A fitted model's guesses for materials that may not exist (not simulated directly)

We ran ML-DFT-HSE06 on Nb₂O₁₅P₄ [P2₁] and found that its estimated band gap Eg is 4.85 eV.
When Al₃GaO₁₂W₂ [P1̄] is calculated with ML-DFT-HSE06, the estimated band gap Eg is 4.08 eV.
We ran ML-DFT-HSE06 on O₁₄Sn₂Ti₅ [R3̄m] and found that its ε∞ is 5.15.
We ran an ML model of the study of adsorption in HSE06+D4 (starting from r2SCAN's structures) on CaS (0001) [P6₃mc] and found that its energy of adsorption of hydrogen from D4-corrected HSE06 is 1.51 eV.
When the (112) surface of Ta2Si [Immm] is calculated with ML-DFT-r2SCAN, the γ_surf is 2.50 J m-2.
When amorphous Y79Si21 oxynitride with 50% N is calculated with ML-r2SCAN+rVV10 (remark: a learned potential made the glass), the Young's modulus E is 115 GPa.
We ran ML-DFT-r2SCAN on CdIr₄Zr [F4̄3m] and found that its estimated band gap Eg is 0.00 eV.
When CaNb₂O₆ (010) (Pbcn) deposited on SnO₂ (110) (P4₂/mnm) is calculated with ML-r2SCAN+rVV10 (remark: this method failed a lab check), the work of separation is 1.45 J m-2.
When a-GaSrAlLaON (23.8 at.% Ga, 7.5 at.% Sr, 7.5 at.% Al, 5.3 at.% La, 43.1 at.% O and 12.9 at.% N) is calculated with ML-DFT-r2SCAN (remark: a learned potential made the glass), the form. energy is -2.32 eV atom⁻¹.
We ran ML-r2SCAN+rVV10 on a-AlSiBON (23.7 at.% Al, 12.3 at.% Si, 6.3 at.% B, 34.1 at.% O and 23.7 at.% N) (remark: a learned potential made the glass) and found that its Young's modulus E is 162 GPa.
When an Al (100) (Fm3̄m) contact to AgGaS₂ (101) (I4̄2d) is calculated with ML-r2SCAN+rVV10 with HSE06 band edges (remark: this method failed a lab check), the electron injection barrier is 0.70 eV.
When Pd(111) on HfO2(001) (baddeleyite structure) is calculated with ML-r2SCAN+rVV10 with HSE06 band edges, the electron injection barrier is 2.29 eV.